These calculated values have been blurred a little, so none is exact

Calculations on the silicon-nitrogen pair (Si_Hf–N_O) in m-hafnium oxide with approximate HSE06 yield an association energy for N_O²⁺ + Si_Hf⁰ -> (N_O–Si_Hf)²⁺ (positive if bound) of 2.31 eV.